Machine-learning estimates, not calculations

At the ML-HSE06 level, As at the Te position neighboring Be at the Cd position in CdTe shows a binding energy (positive if they attract) (As_Te(-1) + Be_Cd(0) → As_Te–Be_Cd(-1)) of 0 eV.
According to ML-predicted HSE06, Ta on Sc's site next to a vacancy of Sc in cubic Sc2O3 (space group Ia-3) has a binding energy (positive if they attract) (Ta_Sc(+2) + v_Sc(+1) → Ta_Sc–v_Sc(+3)) of 0.01 eV.
According to ML-HSE06, O on N's site next to Se on N's site in wurtzite GaN (space group P63mc) has a binding energy (positive if they attract) (O_N(+1) + Se_N(+1) + 2 e⁻ → O_N–Se_N(0)) of -0.29 eV.
At the estimated HSE06 level, As at the N position neighboring As at the N position in AlN shows a binding energy (positive if they attract) (As_N(0) + As_N(+1) → As_N–As_N(+1)) of 0.76 eV.
According to ML-predicted HSE06, interstitial F next to interstitial vanadium (V, which isn't a vacancy) in alpha-Al2O3 (space group R-3c) has a binding energy (positive if they attract) (F_i(0) + vanadium_i(+3) → F_i–vanadium_i(+3)) of 0.36 eV.
At the ML-predicted HSE06 level, the C interstitial neighboring the Mn interstitial in Ge shows a binding energy (positive if they attract) (Fermi level at the valence band's top) of 1.31 eV.
At the estimated HSE06 level, Al at the Si position neighboring the F interstitial in 4H-SiC (space group P6_3mc, no. 186) shows a binding energy (positive if they attract) (Al_Si(-1) + F_i(-1) → Al_Si–F_i(-2)) of -0.27 eV.
At the estimated HSE06 level, La at the Hf position neighboring W at the Hf position in polar orthorhombic HfO2 (space group Pca2_1, no. 29) shows a binding energy (positive if they attract) (La_Hf(-1) + W_Hf(+1) → La_Hf–W_Hf(0)) of 0.4 eV.
At the estimated HSE06 level, Na at the Zr position neighboring Ta at the Zr position in baddeleyite (ZrO2) shows a binding energy (positive if they attract) (Na_Zr(-1) + Ta_Zr(+1) → Na_Zr–Ta_Zr(0)) of 0.33 eV.
At the ML-HSE06 level, K at the In position neighboring Zn at the In position in c-In2O3 shows a binding energy (positive if they attract) (K_In(-2) + Zn_In(-1) → K_In–Zn_In(-3)) of -0.51 eV.
At the ML-predicted HSE06 level, Ti on Ga's site next to W on Ga's site in β-Ga2O3 (space group C2/m) shows a binding energy (positive if they attract) (Ti_Ga(+1) + W_Ga(+2) → Ti_Ga–W_Ga(+3)) of -0.68 eV.
At the estimated HSE06 level, As at the O position neighboring the Co interstitial in sinoite (Si2N2O) shows a binding energy (positive if they attract) (As_O(0) + Co_i(+1) → As_O–Co_i(+1)) of 1.11 eV.
At the estimated HSE06 level, S at the O position neighboring Y at the Hf position in HfZrO4 (space group Pc, no. 7) (long-range-ordered alloy) shows a binding energy (positive if they attract) (between neutral defects) of 1.27 eV.
At the ML-predicted HSE06 level, Fe on In's site next to Sc on In's site in zinc-blende InP (space group F-43m) shows a binding energy (positive if they attract) (Fermi level at mid-gap) of 0.02 eV.
According to ML-HSE06, Ca at the Si position neighboring Sn at the Zr position in ZrSiO4 (space group I4_1/amd, no. 141) has a binding energy (positive if they attract) (Ca_Si(-1) + Sn_Zr(0) → Ca_Si–Sn_Zr(-1)) of 0.52 eV.
According to estimated HSE06, Al at the La position neighboring the Mn interstitial in hexagonal La2O3 has a binding energy (positive if they attract) (Fermi level at the conduction band's bottom) of 0.32 eV.
At the surrogate HSE06 level, Sc at the Si position neighboring a vacant O site in zircon-type HfSiO4 shows a binding energy (positive if they attract) (Fermi level at the valence band's top) of 1.08 eV.
At the surrogate HSE06 level, Al at the Zn position neighboring Be at the In position in InGaZnO4 (space group P2/m, no. 10) (long-range-ordered alloy) shows a binding energy (positive if they attract) (between neutral defects) of 2.6 eV.
According to ML-estimated HSE06, the H interstitial neighboring the O interstitial in GaAs has a binding energy (positive if they attract) (Fermi level at the valence band's top) of 0.46 eV.
According to surrogate HSE06, B on Zn's site next to Sn on Zn's site in wurtzite ZnO (space group P63mc) has a binding energy (positive if they attract) (B_Zn(+1) + Sn_Zn(+1) + e⁻ → B_Zn–Sn_Zn(+1)) of 0.43 eV.
According to surrogate HSE06, N at the O position neighboring a vacant Si site in α-quartz SiO2 has a binding energy (positive if they attract) (N_O(-1) + v_Si(0) → N_O–v_Si(-1)) of 3.27 eV.
At the ML-HSE06 level, Ga at the Ge position neighboring In at the Ge position in zinc blende SiGe (space group F-43m, no. 216) (long-range-ordered alloy) shows a binding energy (positive if they attract) (Ga_Ge(-1) + In_Ge(-1) + 2 h⁺ → Ga_Ge–In_Ge(0)) of 0.02 eV.
At the ML-estimated HSE06 level, a Pt-vacancy complex in cubic diamond (C) shows a binding energy (positive if they attract) (Pt_C(0) + v_C(0) → Pt_C–v_C(0)) of 8.94 eV.
At the ML-HSE06 level, C on Sn's site next to C on Sn's site in α-SnO (space group P4/nmm) shows a binding energy (positive if they attract) (Fermi level at mid-gap) of 1.01 eV.
At the surrogate HSE06 level, Ca at the Y position neighboring W at the Y position in bixbyite Y2O3 shows a binding energy (positive if they attract) (Ca_Y(-1) + W_Y(-1) → Ca_Y–W_Y(-2)) of -0.09 eV.
According to ML-predicted HSE06, Hf at the B position neighboring a vacant N site in c-BN has a binding energy (positive if they attract) (Fermi level at mid-gap) of 1.84 eV.